Neural-network predictions for materials that may not exist.

Ba₄YTa₃O₁₂ (No. 229) by ML-HSE06 hybrid DFT → estimated band-gap energy 0.00 eV